These calculated values have been blurred a little, so none is exact

wurtzite AlN, diffusion of the Mg_Al-V_Al complex, q=-4 by approximate HSE06 hybrid DFT (remark: The guest and the vacancy have formal charges of one sign, so they may repel, and be kept together only by the definition) => Em in the (0 0 1) plane 2.98 eV
alpha-Al₂O₃, zinc-vacancy pair (Zn_Al–V_Al) by approximate HSE06 hybrid DFT (remark: Zn_Al–v_Al can rearrange into a lower defect) => (−1/−2) CTL below the CBM 6.26 eV
bixbyite In₂O₃, migration of the iron interstitial, q=+2, unpaired electrons: 4 by approximate HSE06 hybrid DFT => 3D migration barrier 0.1 eV
diamond cubic Si, boron-carbon pair (B_Si–C_Si) by approximate HSE06 hybrid DFT => pairing energy (Fermi energy at the valence band edge, positive if bound) -0.72 eV
rhombohedral AlLaO₃, hafnium-vacancy pair (Hf_Al–V_La) by approximate HSE06 hybrid DFT (remark: the host may rearrange around Hf_Al–v_La(0)) => pairing energy (neutral pair from neutral constituents, positive if bound) 5.7 eV
wurtzite BeO in P6₃mc, boron-hydrogen pair (B_Be–Hᵢ) by approximate HSE06 hybrid DFT => pairing energy (B_Be⁺¹ + Hᵢ⁺¹ → (B_Be-Hᵢ)⁺², positive if bound) -0.4 eV
quartz (SiO₂) in P3₂21, hafnium-potassium pair (Hf_Si–Kᵢ) by approximate HSE06 hybrid DFT => pairing energy (Hf_Si⁰ + Kᵢ⁺¹ → (Hf_Si-Kᵢ)⁺¹, positive if bound) 0.22 eV
beta-Si3N4 in P63/m, Hf on Si's site next to Si on N's site by approximate HSE06 hybrid DFT (remark: Hf_Si–Si_N(+4) may not be converged) => pairing energy (Hf_Si⁰ + Si_N⁺² + 2 h⁺ → (Hf_Si-Si_N)⁺⁴, positive if bound) 3.32 eV
4H-SiC, diffusion of the Se_Si-V_Si complex, q=+1, unpaired electrons: 1 by approximate HSE06 hybrid DFT => Em in the (0 0 1) plane 6.48 eV
HfO₂ in Pca2₁, magnesium-titanium pair (Mg_Hf–Ti_Hf) by approximate HSE06 hybrid DFT (remark: Mg_Hf–Ti_Hf(-4) may not be converged) => (−3/−4) CTL above the VBM 5.53 eV
ZrO2 in P21/c, Cl migration by the interstitial mechanism, monoclinic, charge -1 by approximate HSE06 hybrid DFT (remark: The r2SCAN search in 240 sites also met a path whose top is at only about 1.1 eV) => Em in the (1 0 0) plane 1.85 eV
orthorhombic Si₂N₂O, migration of the hydrogen interstitial, q=-1 by approximate r2SCAN meta-GGA => migration barrier along [0 1 0] 1.13 eV
h-BN in P63/mmc, Be on B's site next to Mg on B's site by approximate HSE06 hybrid DFT (remark: Be_B–Mg_B(-2) has rearranged away from the named sites) => pairing energy (Fermi energy at mid-gap, positive if bound) 0.32 eV
wurtzite GaN in P63mc, C on N's site next to P on N's site by approximate HSE06 hybrid DFT => (+1/0) CTL above the VBM 0.77 eV
ZnGaInO₄ in P2/m, tungsten-vacancy pair (W_In–V_In), an ordered alloy by approximate HSE06 hybrid DFT (remark: the host may rearrange around v_In(0)) => pairing energy (neutral pair from neutral constituents, positive if bound) 7.47 eV
zinc-blende GaAs in F4̄3m, gallium-selenium pair (Ga_As–Se_As) by approximate HSE06 hybrid DFT => pairing energy (neutral pair from neutral constituents, positive if bound) 0.67 eV
Cu2O in Pn-3m, Na on Cu's site next to interstitial H by approximate HSE06 hybrid DFT => pairing energy (Fermi energy at the valence band edge, positive if bound) 0.55 eV
zircon-type HfSiO₄, fluorine-titanium pair (F_O–Ti_Hf) by approximate HSE06 hybrid DFT => pairing energy (Fermi energy at the valence band edge, positive if bound) 0.45 eV
ZrHfO₄ in Pc, magnesium-yttrium pair (Mg_Hf–Y_Zr), an ordered alloy by approximate HSE06 hybrid DFT => pairing energy (Fermi energy at the conduction band edge, positive if bound) -0.45 eV
cubic Y₂O₃, nitrogen-nitrogen pair (N_O–N_O) by approximate HSE06 hybrid DFT => pairing energy (N_O⁻¹ + N_O⁻¹ → (N_O-N_O)⁻², positive if bound) 0.16 eV
rutile GeO₂, diffusion of the F_O-V_O complex, q=+1 by approximate HSE06 hybrid DFT => 3D migration barrier 3.9 eV
rutile SnO₂, migration of the antimony interstitial, q=+5 by approximate r2SCAN meta-GGA (remark: In r2SCAN a form with the displaced host atom further from the guest, or the host further rearranged, lies up to 0.4 eV below the lowest compact form) => migration barrier along [0 0 1] 1.69 eV
anatase (TiO₂), niobium-yttrium pair (Nb_Ti–Y_Ti) by approximate HSE06 hybrid DFT => pairing energy (Nb_Ti⁺¹ + Y_Ti⁰ → (Nb_Ti-Y_Ti)⁺¹, positive if bound) 0.21 eV
cubic ZnSe, nitrogen-hydrogen pair (N_Se–Hᵢ) by approximate HSE06 hybrid DFT => pairing energy (Fermi energy at the conduction band edge, positive if bound) 0.49 eV